Calculated results with some random noise added

compound, space group, case, functional, remark, result
hexagonal La2O3, -, "He_i diffusion, q=0", approximate HSE06 hybrid DFT, "The lowest form's or the saddle's largest moves, in the smaller cell and then in HSE06, add up to over 0.8 Å, so HSE06's value is less sure", migration barrier in the (0 0 1) plane 1.58 eV
alpha-CaF2, -, V_Ca–H_i center, approximate HSE06 hybrid DFT, the host may rearrange around v_Ca(0), "complex binding energy (neutral pair from neutral constituents, isolated defects minus complex) 6.56 eV"
ordered zincblende SiGe, -, "Co_i diffusion, q=0, unpaired electrons: 1", approximate r2SCAN meta-GGA, "The lowest form's or the saddle's largest moves, in the smaller cell and then in HSE06, add up to over 0.8 Å, so HSE06's value is less sure; In HSE06 the form with 3 unpaired electrons is 0.11 eV lower, and its own barrier is 0.89 eV", E_mig for 3D diffusion 0.09 eV
β-Ga2O3, C2/m, Zr_Ga–H_i center, approximate HSE06 hybrid DFT, -, "complex binding energy ((Zr_Ga–H_i) (q = +2) formed from Zr_Ga (q = +1) + H_i (q = +1), isolated defects minus complex) 0.14 eV"
monoclinic HfO2, P21/c, Sc on Hf's site next to Ti on Hf's site, approximate HSE06 hybrid DFT, -, (2-/3-) charge transition level above the VBM 5.46 eV
m-ZrO2, -, Ga_Zr–Y_Zr center, approximate HSE06 hybrid DFT, -, "complex binding energy ((Ga_Zr–Y_Zr) (q = -2) formed from Ga_Zr (q = -1) + Y_Zr (q = -1), isolated defects minus complex) -0.07 eV"
diamond (C), -, Mg_C–C_i center, approximate HSE06 hybrid DFT, Mg_C–C_i(+2) has rearranged away from the named sites, "complex binding energy ((Mg_C–C_i) (q = +2) formed from Mg_C (q = +1) + C_i (q = +1), isolated defects minus complex) 7.48 eV"
low quartz (SiO2), -, As_Si–F_i center, approximate HSE06 hybrid DFT, F_i can rearrange into a lower defect, "complex binding energy (neutral pair from neutral constituents, isolated defects minus complex) 3.93 eV"